Surrogate-model predictions

orthorhombic Si2N2O, interstitially diffusing Cu carrying total charge +2 / ML-r2SCAN / kinetic barrier to long-range diffusion: 0.43 eV